Calculated results with some random noise added

- corundum (Al2O3), La_Al-Y_Al complex: approximate HSE06 (remark: some electrons of La_Al–Y_Al(-2) may be the host's own) pairing energy for La_Al^{0} + Y_Al^{0} + 2 e⁻ ⇌ (La_Al–Y_Al)^{-2} (isolated defects minus complex) 0.37 eV
- baddeleyite-type HfO2, Al_Hf-v_O complex: approximate HSE06 pairing energy for neutral defects (isolated defects minus complex) 3.54 eV
- β-CSi, O_C-P_Si complex: approximate HSE06 (+1/+2) CTL above the VBM 0.97 eV
- GaN (P63mc), P migration by the vacancy mechanism, wurtzite, on N's site, paired with a vacancy of N, charge +1: approximate r2SCAN energy barrier for three-dimensional migration 4.01 eV